Machine-learning estimates, not calculations

- orthorhombic PtSi (011) grown on orthorhombic Sr3P4 (010): ML-predicted r²SCAN+rVV10 (remark: this method failed a lab check: work of separation) work of separation per unit area 1.3 J m-2
- Fe(110) on Li2SiO3(100) (lithium metasilicate structure): ML-predicted r²SCAN+rVV10 (remark: this method failed a lab check: a work of adhesion's change between two substrates) interface separation energy 0.7 J m-2
- hexagonal YCuO2 (11-20) grown on trigonal MgCl2 (0001): ML-predicted r²SCAN+rVV10 work of separation per unit area 0.3 J m-2
- C15 ScNi2 (111) grown on orthorhombic PtGe2 (110): ML-predicted r²SCAN+rVV10 work of separation per unit area 3.2 J m-2
- Fm-3m Au(110) on P-3m1 Ni2In3(01-11): ML-predicted r²SCAN+rVV10 work of separation per unit area 2.3 J m-2
- Fd-3m LiZn(100) on Pm-3m MgPd(110): ML-predicted r²SCAN+rVV10 work of separation per unit area 1.9 J m-2
- Fm-3m ZrN(100) on F-43m HoAuSn(110): ML-predicted r²SCAN+rVV10 (remark: this method failed a lab check: work of separation) work of separation per unit area 1.9 J m-2
- Hf-terminated orthorhombic perovskite-type SrHfO3 (101)–Cu (111) interface: ML-predicted r²SCAN+rVV10 (remark: this method failed a lab check: a work of adhesion's change between two substrates) interface separation energy 1.3 J m-2
- monoclinic CuAl (10-1) grown on orthorhombic HfSi2 (010): ML-predicted r²SCAN+rVV10 work of separation per unit area 3.2 J m-2
- bcc W (110) grown on hexagonal CaP (10-10): ML-predicted r²SCAN+rVV10 (remark: this method failed a lab check: work of separation) work of separation per unit area 2.9 J m-2
- N-terminated antiperovskite-type Ti3AlN (111)–Zn (0001) interface: ML-predicted r²SCAN+rVV10 (remark: this method has passed no lab check, and failed one on pairs that react) interface separation energy 1.7 J m-2
- monoclinic TiO (20-1) grown on tetragonal Ni3P (110): ML-predicted r²SCAN+rVV10 work of separation per unit area 3 J m-2